Machine-learning estimates, not calculations

crystal	functional	remark	result
Cd(0001) on TiSi2(001) (C49 structure)	estimated r2SCAN+rVV10	this method has passed no lab check, and failed one on pairs that react	interfacial cleavage energy 1.3 J/m^2
MgCu2(110) [Fd-3m] on LaH2(111) [Fm-3m]	estimated r2SCAN+rVV10	-	work of separation (WoS) 2 J/m^2
Rh2P(111) [Fm-3m] on AgCuS(001) [Cmcm]	estimated r2SCAN+rVV10	this method failed a lab check: work of separation	work of separation (WoS) 2.1 J/m^2
LiCl(100) [Fm-3m] on Ag2ZnSiO4(010) [Pc]	estimated r2SCAN+rVV10	-	work of separation (WoS) 0.6 J/m^2
Li(110) on B-ended ReB2(0001) (rhenium diboride structure)	estimated r2SCAN+rVV10	this method has passed no lab check, and failed one on pairs that react	interfacial cleavage energy 2.8 J/m^2
Nb3Te4(10-10) [P63/m] on BaMoO4(101) [I41/a]	estimated r2SCAN+rVV10	this method failed a lab check: work of separation	work of separation (WoS) 0.9 J/m^2
R-3m Ti5Al2C3(0001) on P4/mmm FePd(101)	estimated r2SCAN+rVV10	-	work of separation (WoS) 4.5 J/m^2
Au(110) [Fm-3m] on SrMg2Bi2(0001) [P-3m1]	estimated r2SCAN+rVV10	this method failed a lab check: work of separation	work of separation (WoS) 1.9 J/m^2